Surrogate-model predictions

crystal & symmetry & case & functional & remark & acceptor ionization energy (0/-) [eV] \\
\hline
monoclinic ZrO2 & P21/c & Se on O's site next to Se on O's site & surrogate HSE & shallow levels aren't counted & 5.09 \\